## Ca5Au2 on ZnO(000-1)
ML-r²SCAN with HSE06 band edges results
remark: this method failed a lab check
Schottky barrier to the conduction band: -0.06 eV

## Na2CrScO4 (space group P-1)
ML-r2SCAN results
ΔEf: -2.68 eV atom⁻¹

## Ga2Zr5Te3 (space group R-3m), (01-12) surface
ML-r2SCAN results
workfunction: 3.98 eV

## cubic CsCl (110)/orthorhombic Zn2SnO4 (010) [spinel (110)] stack, coincidence cell 2
ML-r²SCAN+rVV10 with HSE06 band edges results
ΔEv (film relative to the substrate): -1.23 eV

## Sr2HfVC2N2 (space group P6_3/mmc)
ML-r2SCAN results
plasma frequency ωp: 2.76 eV

## CaV3C2N2 (space group R-3m)
ML-r2SCAN results
electrical resistivity at 300 K: 94 micro-ohm cm

## Sr2WTeO8 (space group I-4)
ML-r2SCAN results
high-frequency dielectric constant ε∞ (r2SCAN): 3.35

## cubic LaAlO3 (110)/δ-Ni2Si (101) junction
ML-r²SCAN+rVV10 results
remark: this method failed a lab check
ideal work of separation: 1.69 J/m^2

## Nb3Ir on InGaP2 (001)
ML-r2SCAN results
interface energy: 0.32 J/m^2

## ScMgZn6 (space group Amm2)
ML-r2SCAN results
incompressibility: 79 GPa

## Y2Cu2In (space group Cmmm)
ML-r2SCAN results
remark: without LO-TO splitting
ω_max(Γ): 201 cm⁻¹

## rhombohedral NaScO2 (10-14)/monoclinic ZrO2 (110) stack
ML-r²SCAN+rVV10 with HSE06 band edges results
ΔEv (film relative to the substrate): -0.06 eV

## CsCO2N6 (space group P-1), (01-1)-oriented surface
an ML model of the study of adsorption in HSE06 (starting from r²SCAN's structures) results
energy of hydrogen adsorption with the Heyd–Scuseria–Ernzerhof (HSE06) functional: -0.08 eV

## Sr2VTeO6 (space group Fm-3m)
ML-HSE06 results
predicted E_gap: 1.61 eV

## BiNi2InO6 (space group R3), 300 K
ML-r²SCAN+U results
isotopically pure lattice thermal conductivity: 10.8 W m-1 K-1

## Al2NiO5 (space group I4/mmm)
ML-r²SCAN+U+rVV10 results
ΔEf: -2.19 eV atom⁻¹

## Mg3Cd2In5Pt5 (space group R-3m), (0001)-oriented surface
ML-r2SCAN results
workfunction: 4.02 eV

## Ce2CaZr5N10 (space group Cm)
ML-r2SCAN results
shear modulus of elasticity: 96 GPa

## BaAl2O6 (space group Fddd), (010)-oriented surface, from the bulk band edges
ML-HSE06 results
ionization energy: 6.44 eV

## Tl2(IO3)(OH) (space group P2_1)
ML-r2SCAN results
predicted E_gap: 3.10 eV

## NaSbO3/BaTiO3 on SrHf0.25Ti0.75O3(001)
an ML model of a dielectric-dependent hybrid + spin-orbit coupling results
remark: this method failed a lab check
ΔEv (first layer relative to the second layer): -1.01 eV

## Pnnm CuSe2(010) on Cmcm ZrGe2(010)
ML-r²SCAN+rVV10 results
remark: this method failed a lab check
ideal work of separation: 2.34 J/m^2

## CaCdZn2S4 (space group I-42m)
ML-HSE06, on the structure from r²SCANh results
HSE06 electronic dielectric constant: 4.72

## Mo3Ga on AlGaN2 (0001)
ML-r2SCAN results
interface energy: 2.00 J/m^2

## Na4PaTlAgCl10 (space group P42/m)
ML-r²SCAN+rVV10 results
predicted E_gap: 1.19 eV

## Sr2O(CN2) (space group R-3m)
ML-r2SCAN results
conduction-band effective mass: 0.82 m_e

## SrLu6Zr4O18 (space group Cmmm)
ML-HSE06 results
electronic dielectric constant: 3.80

## amorphous Si92Al8 oxynitride with 14% N
ML-r²SCAN with HSE06's shift results
remark: a learned potential made the glass; this method failed a lab check
predicted Tauc gap energy ET: 6.22 eV

## KCu3WS4 (space group Pm)
ML-r²SCAN+rVV10 results
orientation-averaged linear expansion coefficient α(300 K): 19.3 ppm/K

## β-Al1.5In0.5O3/β-Al1.25In0.5Ga0.25O3 on β-Al0.5Ga1.5O3(010)
an ML model of a dielectric-dependent hybrid + spin-orbit coupling results
remark: this method failed a lab check
ΔEv (first layer relative to the second layer): -0.09 eV

## Y3Lu3Zr6Pb4C7 (space group P-42m), (001)-oriented surface
ML-r2SCAN results
workfunction: 4.45 eV

## CuO (space group I4_1md), oxygen-on-copper antisite
ML-HSE06 results
remark: further charges may be stable
(1-/0) defect level above the top of the valence band: 1.24 eV